Machine-learning estimates, not calculations

formula & method & remark & interfacial work of separation [J/m²] \\
\hline
Fm-3m Ac(100) on P21 HfZrO4(001) [ferroelectric hafnia (100)] & surrogate r2SCAN+rVV10 & this method failed a lab check: work of separation & 1.66 \\
interface between Pt(111) and YSi(111) & surrogate r2SCAN+rVV10 & this method has passed no lab check, and failed one on pairs that react & 3.97 \\
FeRh(100) (Pm-3m)/IrAs3(100) (Im-3) junction & surrogate r2SCAN+rVV10 & this method failed a lab check: work of separation & 3.41 \\
CoPt(001) (P4/mmm)/ZnGa2Se4(100) (I-4) junction & surrogate r2SCAN+rVV10 & this method failed a lab check: work of separation & 1.89 \\
interface between Nb(110) and α-cristobalite-structured SiO2(001) & surrogate r2SCAN+rVV10 & this method failed a lab check: a work of adhesion's change between two substrates & 2.85 \\
NbAs2(20-1) (C2/m)/TaN(100) (Fm-3m) junction & surrogate r2SCAN+rVV10 & - & 2.18 \\
Nb2GaC(0001) (P63/mmc)/ThN(100) (Fm-3m) junction & surrogate r2SCAN+rVV10 & - & 2.79 \\
CuInTe2(110) (I-42d)/Mg2Ge(110) (Fm-3m) junction & surrogate r2SCAN+rVV10 & - & 1.36 \\
Pm-3m HoHg(100) on Cmcm LaRh(010) & surrogate r2SCAN+rVV10 & - & 2.09 \\
Bi2O2Se(112) (I4/mmm)/TlF(100) (Pbcm) junction & surrogate r2SCAN+rVV10 & - & 0.35 \\
TiSi2(001) (Fddd)/IrF3(01-12) (R-3c) junction & surrogate r2SCAN+rVV10 & this method failed a lab check: work of separation & 2.29 \\
TiIr3(100) (Pm-3m)/TeO2(100) (P41212) junction & surrogate r2SCAN+rVV10 & this method failed a lab check: work of separation & 2.57 \\
I41md TaAs(103) on P213 PdGa(100) & surrogate r2SCAN+rVV10 & - & 1.76 \\
MgAu(110) (Pm-3m)/CoPt(101) (P4/mmm) junction & surrogate r2SCAN+rVV10 & - & 3.07 \\
interface between Y(0001) and N-ended MoN(11−20) & surrogate r2SCAN+rVV10 & this method has passed no lab check, and failed one on pairs that react & 3.65 \\
P41212 Ti5Si4(101) on I4/m Ti4O5(001) & surrogate r2SCAN+rVV10 & - & 2.45 \\
NdCd(110) (Pm-3m)/CrO2(110) (P42/mnm) junction & surrogate r2SCAN+rVV10 & - & 3.35 \\
P63/mmc RhTe(10-10) on Pm-3m KMgF3(100) & surrogate r2SCAN+rVV10 & this method failed a lab check: work of separation & 0.22 \\
P6/mmm MgB2(0001) on Im-3m Li(100) & surrogate r2SCAN+rVV10 & - & 3.86 \\
TiIr3(110) (Pm-3m)/Ir3Si(101) (I4/mcm) junction & surrogate r2SCAN+rVV10 & - & 4.93 \\
Zr5Te4(100) (I4/m)/WSi2(110) (I4/mmm) junction & surrogate r2SCAN+rVV10 & - & 1.23 \\
F-43m GaP(110) on P21/c ZnAs2(100) & surrogate r2SCAN+rVV10 & - & 0.45 \\
CaZrO3(010) (Pnma)/ZnS(110) (F-43m) junction & surrogate r2SCAN+rVV10 & - & 1.06 \\
Pm-3n Mo3Si(110) on Pm-3m ZrRh3(110) & surrogate r2SCAN+rVV10 & - & 5.65 \\